These calculated values have been blurred a little, so none is exact.

Approximate DFT (r2SCAN) predicts the E(impurity at interface) − E(impurity in bulk Ge) for Na as an interstitial at the interface of GaAs on Ge(001) (1.55×10¹⁴ per cm²) to be -0.07 eV.
Note on In in a void of the film (site 3, with 2 Ti and 8 Ge as neighbours) at a contact of amorphous Ti0.50Ge0.50 on Ge, sample 2: impurity segregation energy from the bulk with approximate r²SCAN (Ansatz, on VASP's structure, k points: 4) is 0.06 eV.
The conduction band step from InGaAs2 to PtGeSe obtained with approximate r²SCAN+rVV10 with HSE06 band edges for PtGeSe (010) [Pca2_1] on top of InGaAs2 (001) [P-4m2] [zincblende (100)] is 0.0 eV.
In the approximate hybrid DFT (HSE06) description of a substitutional C impurity at the O site adjacent to a substitutional Si impurity at the Hf site (C_{O}–Si_{Hf}) in ordered Hf0.5Zr0.5O2 (Pc, ordered alloy phase) (remark: the host may rearrange around C_O–Si_Hf(+6); C_O–Si_Hf(+6) may not be converged), the metastable (+5/+6) thermodynamic transition level above the valence band edge is about 3.3 eV.
The approximate DFT (r2SCAN) prediction for the migration barrier for 3D percolation of diffusion of interstitial Br in zinc-blende gallium monophosphide (q=-1) (remark: The lowest form's or the saddle's largest moves, in the smaller cell and then in HSE06, add up to over 0.8 Å, so HSE06's value is less sure) is about 1.24 eV.
Going by approximate hybrid DFT (HSE06), the segregation energy from bulk Al0.25Ga0.75As for the copper interstitial at the interface between Al0.25Ga0.75As and the GaAs(001) substrate (sheet concentration of 1.56×10¹⁴ atoms/cm²) should be -0.04 eV.
The short answer is that the approximate hybrid DFT (HSE06) pairing energy for S_{C} (q = +1) + Va_{C} (q = -1) → (S_{C}–Va_{C}) (q = 0) (isolated defects minus complex) for S on C's site next to a vacancy of C in C (Fd-3m) is about 9.00 eV.
Question: For Mg on Sc's site next to a vacancy of Sc in cubic Sc2O3 (Ia-3) (remark: Mg_Sc–v_Sc(-4) may not be converged), what is the pairing energy for Fermi energy at mid-gap (isolated defects minus complex) in approximate hybrid DFT (HSE06)? Answer: -1.29 eV.
Evaluating the electron Schottky barrier shift Δφ_Bn for As for Si in plane 5 (site 1, with 4 Si as neighbours) at a contact of amorphous Ti0.50Si0.50 on Si, sample 17 with approximate HSE06 with spin–orbit coupling gives -0.95 eV.
In the case of a substitutional N impurity at the O site adjacent to a Ga interstitial (N_{O}–Ga_{i}) in β-gallium sesquioxide (C2/m), the metastable (0/+1) thermodynamic transition level below the conduction band edge from approximate hybrid DFT (HSE06) is about 0.79 eV.
For reference, the approximate r²SCAN+rVV10 with HSE06 band edges valence band step from MoTeSe to HfSe2 for MoTeSe on HfSe2 (remark: this method failed a lab check: barrier for holes) is about 0.01 eV.
System: the KNb0.75Sb0.25O3/KTaO3 heterojunction on SrTiO3(001); functional: approximate dielectric-dependent hybrid with spin–orbit coupling; valence band step from KTaO3 to KNb0.75Sb0.25O3: -0.08 eV.
System: Ge on a lattice site adjacent to F in an interstitial position (Ge_{Si}–F_{i}) in elemental silicon-I; functional: approximate hybrid DFT (HSE06); pairing energy for Ge_{Si} (q = 0) + F_{i} (q = -1) → (Ge_{Si}–F_{i}) (q = -1) (isolated defects minus complex): 0.2 eV.
Going by approximate DFT (r2SCAN), the migration barrier within the (0 0 1) plane for N migration by the interstitial mechanism in La2O3 (P-3m1, hexagonal, charge -3) should be about 0.9 eV.
Within approximate DFT (r2SCAN), the pairing energy for C_{O} (q = -2) + C_{O} (q = -2) → (C_{O}–C_{O}) (q = -4) (isolated defects minus complex) for a substitutional C impurity at the O site adjacent to a substitutional C impurity at the O site (C_{O}–C_{O}) in monoclinic zirconium(IV) oxide (remark: a level of C_O–C_O may be missing) comes to about -1.0 eV.
Next is a substitutional O impurity at the F site adjacent to a substitutional Y impurity at the Ca site (O_{F}–Y_{Ca}) in fluorite calcium difluoride, where approximate hybrid DFT (HSE06) puts the pairing energy for neutral pair from neutral constituents (isolated defects minus complex) at 5.79 eV.
Approximate PBE0 predicts the pairing energy for Mo_{In} (q = +3) + H_{i} (q = +1) → (Mo_{In}–H_{i}) (q = +4) (isolated defects minus complex) for Mo on In's site next to interstitial H in bixbyite In2O3 (Ia-3) to be -0.56 eV.
Evaluating the electron Schottky barrier shift Δφ_Bn for the Sn-for-Si substitution in layer 3 of a-Ti0.33(Si,Ge)0.67/Si0.5Ge0.5 interface sample 3 (site 1, NN: 1 Ge + 3 Si) with approximate HSE06 with spin–orbit coupling gives about -0.15 eV.
